Values estimated by a neural network for possibly hypothetical materials:

1. amorphous Si₄₆Fe₃₆B₁₄Nb₄: ML-r²SCAN (remark: a learned potential made the glass) volumetric mass density 5.6 g/cm3
2. amorphous As23Ga17Ta60: ML-r²SCAN+rVV10 (remark: a learned potential made the glass) volumetric mass density 12.9 g/cm3
3. amorphous In₂O₃-La₂O₃-TiO₂ (molar ratio 48.7:28.3:23): ML-r²SCAN+rVV10 (remark: a learned potential made the glass) volumetric mass density 6.3 g/cm3
4. amorphous Al₂O₃-HfO₂-Nb₂O₅ (molar ratio 33.6:60.1:6.3): ML-r²SCAN+rVV10 (remark: a learned potential made the glass) volumetric mass density 6.5 g/cm3
5. amorphous Mg61Y26Cr13: ML-r²SCAN (remark: a learned potential made the glass) volumetric mass density 3.0 g/cm3
6. amorphous Hf72N28 oxynitride with 50% N: ML-r²SCAN+rVV10 (remark: a learned potential made the glass) volumetric mass density 8.8 g/cm3
7. amorphous Al₂O₃-Nb₂O₅-SiO₂ (molar ratio 60:21.8:18.2): ML-r²SCAN+rVV10 (remark: a learned potential made the glass) volumetric mass density 3.6 g/cm3
8. Ti₃₅Sc₃₃Al₂₂Mo₁₀ glass: ML-r²SCAN (remark: a learned potential made the glass) volumetric mass density 4.1 g/cm3
9. amorphous Ge64Nb19Se17: ML-r²SCAN+rVV10 (remark: a learned potential made the glass) volumetric mass density 5.7 g/cm3
10. amorphous Al₀.₄₂Y₀.₃₅Si₀.₂₃O₀.₆₈N₀.₆₃: ML-r²SCAN+rVV10 (remark: a learned potential made the glass) volumetric mass density 3.9 g/cm3
11. amorphous HfO₂-SrO-BaO-SiO₂ (molar ratio 50:29:16:5): ML-r²SCAN+rVV10 (remark: a learned potential made the glass) volumetric mass density 6.8 g/cm3
12. amorphous Si₀.₇₆Ca₀.₂₄O₀.₇N₀.₇: ML-r²SCAN+rVV10 (remark: a learned potential made the glass) volumetric mass density 2.8 g/cm3
13. amorphous GeO₂/ZnO-doped SiO₂ (14 mol% GeO₂ and 10 mol% ZnO): ML-r²SCAN+rVV10 (remark: a learned potential made the glass) volumetric mass density 2.6 g/cm3
14. amorphous Ge20Al63S17: ML-r²SCAN+rVV10 (remark: a learned potential made the glass) volumetric mass density 3.3 g/cm3
15. amorphous Ta79B12Hf9: ML-r²SCAN (remark: a learned potential made the glass) volumetric mass density 15.3 g/cm3
16. amorphous Sb₄₂Se₃₂As₂₆: ML-r²SCAN+rVV10 (remark: a learned potential made the glass) volumetric mass density 5.4 g/cm3
17. amorphous Al₀.₄₅Zr₀.₄Hf₀.₁₅O₁.₁₂N₀.₄₄: ML-r²SCAN+rVV10 (remark: a learned potential made the glass) volumetric mass density 5.4 g/cm3
18. amorphous Ge₈₅Si₁₅: ML-r²SCAN+rVV10 (remark: a learned potential made the glass) volumetric mass density 5.1 g/cm3
19. amorphous Si₀.₆₂B₀.₃₈O₀.₆₄N₀.₇₈: ML-r²SCAN+rVV10 (remark: a learned potential made the glass) volumetric mass density 2.4 g/cm3
20. amorphous Sb34Se48Te18: ML-r²SCAN+rVV10 (remark: a learned potential made the glass) volumetric mass density 5.4 g/cm3
21. amorphous In₂O₃-SnO₂-MgO (molar ratio 52.7:24.4:22.9): ML-r²SCAN+rVV10 (remark: a learned potential made the glass) volumetric mass density 6.4 g/cm3
22. amorphous Sb₃₅Ga₃₄Te₃₁: ML-r²SCAN+rVV10 (remark: a learned potential made the glass) volumetric mass density 5.7 g/cm3
23. amorphous Mo47Ta34Ba19 oxide: ML-r²SCAN+rVV10 (remark: a learned potential made the glass) volumetric mass density 5.9 g/cm3
24. amorphous Se₆₈As₂₄S₈: ML-r²SCAN+rVV10 (remark: a learned potential made the glass) volumetric mass density 4.2 g/cm3
25. amorphous Ge24Sb20Se56: ML-r²SCAN+rVV10 (remark: a learned potential made the glass) volumetric mass density 4.9 g/cm3
26. amorphous B₄₈Mo₂₈W₂₄: ML-r²SCAN (remark: a learned potential made the glass) volumetric mass density 11.2 g/cm3
27. amorphous In₀.₇₂Sn₀.₁₆Zn₀.₁₂O₁.₅₂: ML-r²SCAN+rVV10 (remark: a learned potential made the glass) volumetric mass density 6.7 g/cm3
28. amorphous SrO-CaO-SiO₂-B₂O₃ (molar ratio 67.7:14.8:11.6:5.8): ML-r²SCAN+rVV10 (remark: a learned potential made the glass) volumetric mass density 4.0 g/cm3
29. amorphous Al79Ni21 oxynitride with 5% N: ML-r²SCAN+rVV10 (remark: a learned potential made the glass) volumetric mass density 3.5 g/cm3
30. amorphous Y₂O₃-doped Bi₂O₃ (3 mol% Y₂O₃): ML-r²SCAN+rVV10 (remark: a learned potential made the glass) volumetric mass density 8.3 g/cm3
31. Co₈₁P₁₄B₅ glass: ML-r²SCAN (remark: a learned potential made the glass) volumetric mass density 8.2 g/cm3
32. amorphous HfO₂-TiO₂-Al₂O₃ (molar ratio 79.4:14.8:5.8): ML-r²SCAN+rVV10 (remark: a learned potential made the glass) volumetric mass density 8.3 g/cm3